compound	theory	remark	hole barrier from the first layer into the second [eV]
SiGe (Ge content 81.25%)/SiGe (Ge content 37.5%) heterojunction, (001) orientation, at the in-plane lattice constant of Si0.71875Ge0.28125	ML-HSE06 with spin–orbit coupling	this method failed a lab check	0.46
Si0.96875Sn0.03125/Si0.78125Ge0.21875 on Ge(001)	ML-HSE06 with spin–orbit coupling	this method failed a lab check	-0.07
Al0.3125Ga0.6875As0.75P0.25/In0.0625Al0.9375As0.4375P0.5625 heterojunction, (001) orientation, at the in-plane lattice constant of InP	ML-HSE06 with spin–orbit coupling	this method failed a lab check	0.44
Cd0.0625Mg0.9375S0.125Te0.875/InGaSb (In content 56.25%) heterojunction, (001) orientation, at the in-plane lattice constant of CdTe	ML-HSE06 with spin–orbit coupling	this method failed a lab check	-1.38
SiGe (Ge content 28.125%)/Ge heterojunction, (001) orientation, at the in-plane lattice constant of Si	ML-HSE06 with spin–orbit coupling	this method failed a lab check	-0.77
GaAsP (P content 81.25%)/HgCdSe (Hg content 31.25%) heterojunction, (001) orientation, at the in-plane lattice constant of ZnSe	ML-HSE06 with spin–orbit coupling	this method failed a lab check	0.06
InGaP (In content 50%)/SiGe (Ge content 15.625%) heterojunction, (001) orientation, at the in-plane lattice constant of Si0.5Ge0.5	ML-HSE06 with spin–orbit coupling	this method failed a lab check	-0.22
AlPSb (Sb content 25%)/ZnMgSe (Zn content 50%) heterojunction, (110) orientation, at the in-plane lattice constant of Ge	ML-HSE06 with spin–orbit coupling	this method failed a lab check	1.20